# Predictions of a model fitted to DFT

According to ML-r2SCAN+rVV10 with HSE06 band edges, Tl(0001)/BAs(110) has a Schottky barrier Φ$_n$ of 1.47 eV.
At the ML-r2SCAN+rVV10 with HSE06 band edges level, Ir(111)/WO$_3$($\bar{1}$01) shows a Schottky barrier Φ$_n$ of 0.08 eV.